A fitted model's guesses for materials that may not exist.

| Compound | Space group | System | Theory | Remark | Result |
|---|---|---|---|---|---|
| orthorhombic Ba2CdSbP | Cmc2_1 | - | ML-r2SCAN+rVV10 | - | average electron effective mass 0.3 m_e |
| Fm-3m Li2S(110) on P-421m BaS3(100) | - | - | ML-r2SCAN+rVV10 with HSE06 band edges | - | band offset VBM(Li2S) − VBM(BaS3) -0.6 eV |
| Sr0.7Al0.3O0.84N0.21–4H-SiC interface | - | - | ML-r2SCAN with hybrid band edges | a learned potential made the glass; this method failed a lab check | conduction band offset (Sr0.7Al0.3O0.84N0.21 minus 4H-SiC) -0.3 eV |
| amorphous silicon tantalum scandium oxynitride (Ta/(Si+Ta+Sc) = 0.11, Sc/(Si+Ta+Sc) = 0.04, N/(N+O) = 0.39) | - | - | ML-HSE06 | a learned potential made the glass | estimated Eg (with band tails) 3.5 eV |
| rhombohedral Mg2Pt3O8 | R-3m | O self-interstitial | ML-r2SCAN with HSE06 band edges | further charges may be stable | ε(-/0) − Ev 2.0 eV |
| orthorhombic SrTb2O4(001) slab | Pnma | from the bulk band edges | ML-HSE06 | 4f levels left out | VBM depth below vacuum 6.3 eV |
| orthorhombic Be2BO2(BO3) | Ima2 | - | ML-r²SCAN | - | directionally averaged lattice thermal conductivity κl at 300 K for a monoisotopic composition (Peierls–Boltzmann equation, r2SCAN) 16 W/(m K) |
| CuZn(110) on WB(110) (α-MoB structure) | - | - | ML-r2SCAN+rVV10 | this method failed a lab check | reversible work per unit area to separate the interface into two free surfaces 3.0 J/m2 |
| Cd(0001) on IrSi(011) (MnP structure) | - | - | ML-r2SCAN+rVV10 | this method failed a lab check | reversible work per unit area to separate the interface into two free surfaces 1.7 J/m2 |
| rhombohedral Mg2Sc10NbBr3O18 | R3 | - | ML-r²SCAN | - | shear modulus G 48 GPa |
| Pd4NiSb | Cmmm | - | ML-r²SCAN | - | estimated VBM–CBM gap 0.0 eV |
| SrTiO3–PbHf0.5Ti0.5O3 heterointerface, strained to LaScO3 (001) | - | - | an ML model of a dielectric-dependent hybrid+SOC | this method failed a lab check | band offset CBM(PbHf0.5Ti0.5O3) − CBM(SrTiO3) 0.5 eV |